{"formula": "monoclinic LiCr3O8", "sg": "C2/m, No. 12", "case": "Ni_Li center, growth conditions giving the lowest defect formation energy", "xc": "ML-r2SCAN with HSE06 band edges", "remark": "further charges may be stable", "E_form (EF at midgap) [eV]": 0.2}
{"formula": "skutterudite IrAs3", "case": "H_i center, growth conditions giving the lowest defect formation energy", "xc": "ML-r2SCAN with HSE06 band edges", "remark": "further charges may be stable", "E_form (EF at midgap) [eV]": 1.5}
{"formula": "triclinic BaRh(SO4)2", "sg": "P-1, No. 2", "case": "Br_O center, growth conditions giving the lowest defect formation energy", "xc": "ML-r2SCAN with HSE06 band edges", "remark": "further charges may be stable", "E_form (EF at midgap) [eV]": 2.7}
{"formula": "tetragonal AgAlSe2", "sg": "I-42d, No. 122", "case": "H_i center, growth conditions giving the lowest defect formation energy", "xc": "ML-r2SCAN with HSE06 band edges", "remark": "further charges may be stable", "E_form (EF at midgap) [eV]": 1.7}
{"formula": "tetragonal Lu6MoO12", "sg": "I4/mcm, No. 140", "case": "Mo_Lu center, growth conditions giving the lowest defect formation energy", "xc": "ML-r2SCAN with HSE06 band edges", "remark": "further charges may be stable", "E_form (EF at midgap) [eV]": -1.6}
{"formula": "monoclinic BiGaTe", "sg": "Cm, No. 8", "case": "Gd_i center, growth conditions giving the lowest defect formation energy", "xc": "ML-r2SCAN+rVV10 with HSE06 band edges", "remark": "further charges may be stable", "E_form (EF at midgap) [eV]": 2.5}
{"formula": "Bi2WO6", "sg": "Pca21", "case": "Sb on W's site", "xc": "an ML model of the study of a defect (r2SCAN, against HSE06's band edges, with one trapped carrier's self-interaction removed)", "remark": "further charges may be stable", "formation energy of the defect with the Fermi level at mid-gap, under growth conditions that favour it [eV]": 0.2}
{"formula": "orthorhombic Ca2Si", "sg": "Pnma, No. 62", "case": "P_Si center, growth conditions giving the lowest defect formation energy", "xc": "ML-r2SCAN with HSE06 band edges", "remark": "further charges may be stable", "E_form (EF at midgap) [eV]": 0.0}
{"formula": "orthorhombic TlBeScS3", "sg": "Cmcm, No. 63", "case": "Ge_Tl center, growth conditions giving the lowest defect formation energy", "xc": "ML-r2SCAN with HSE06 band edges", "remark": "further charges may be stable", "E_form (EF at midgap) [eV]": 0.9}
{"formula": "rhombohedral ZnAlPSe", "sg": "R3m, No. 160", "case": "Mg_Al center, growth conditions giving the lowest defect formation energy", "xc": "ML-r2SCAN with HSE06 band edges", "remark": "further charges may be stable", "E_form (EF at midgap) [eV]": 0.8}
{"formula": "monoclinic ordered CuAlSe0.5S1.5", "sg": "C2, No. 5", "case": "F_S center, growth conditions giving the lowest defect formation energy", "xc": "ML-r2SCAN with HSE06 band edges", "remark": "further charges may be stable", "E_form (EF at midgap) [eV]": 2.0}
{"formula": "NiGaTeS", "sg": "I212121", "case": "Zn on Ga's site, in the growth that favours it most", "xc": "ML-r2SCAN with HSE06 band edges", "remark": "further charges may be stable", "E_form (EF at midgap) [eV]": 0.4}